ML-r²SCAN gives La₄Y₂Hf₆Mg₃Pd₁₂ in P3̄m1, No. 164 a formation energy of -0.7 eV per atom.
ML-r²SCAN predicts that the Hf-Nb-Au compound HfNb₁₄Au in Cmmm, No. 65 has a formation energy of 0.0 eV per atom.
ML-r²SCAN predicts that Ag₂Ca₂Se₃ (silver calcium selenide) in R3̄m, No. 166 has a formation energy of -1.4 eV per atom.
ML-r²SCANh predicts that K₄Y₂HfPd₄S₁₅ in C2/c, No. 15 has a formation energy of -1.2 eV per atom.
ML-r²SCANh gives NaCa₂TiO₆ (sodium calcium titanium oxide) in P2, No. 3 a formation energy of -2.6 eV per atom.
ML-r²SCAN gives Sc3AlB5 in P-62m a formation energy of -0.8 eV per atom.
ML-r²SCAN+rVV10 gives PdPt2Se6 in P-31m a formation energy of -0.4 eV per atom.
ML-r²SCAN gives Zn₃Sc₂Al₈Te₈S₁₀ in R3̄m, No. 166 a formation energy of -1.0 eV per atom.
ML-r²SCAN+rVV10 predicts that BaB2Te2S6 in P-1 has a formation energy of -0.7 eV per atom.
ML-r²SCAN+rVV10 predicts that CaLuCuSeS₂ in Cmcm, No. 63 has a formation energy of -1.8 eV per atom.
ML-r²SCAN+rVV10 gives BaZnTmSbO₆ in F4̄3m, No. 216 a formation energy of -2.6 eV per atom.
ML-r²SCAN+rVV10 predicts that the Sr-La-Al compound Sr₂LaAl₉ in Pm3̄m, No. 221 has a formation energy of -0.2 eV per atom.
ML-r²SCAN gives KZnGaF6 in Imma a formation energy of -2.9 eV per atom.
ML-r²SCAN+U+rVV10 predicts that Ag2MnI4 in P-42m has a formation energy of -0.5 eV per atom.
ML-r²SCAN gives Ba₉Sn₃O₂ (barium tin oxide) in P3̄m1, No. 164 a formation energy of -1.3 eV per atom.
ML-HSE gives LiTl₂CuSe₄ (lithium thallium copper selenide) in I4̄, No. 82 a formation energy of -0.5 eV per atom.